Machine-learning estimates for known or invented materials (not calculations):

ML-r²SCAN run on CaZn(SO4)2 in P-3, no. 147 finished: elastic constant C12 = 28 GPa
ML-r²SCAN run on Ti3Cu2Pd2As4 in Pm, no. 6 finished: elastic constant C12 = 100 GPa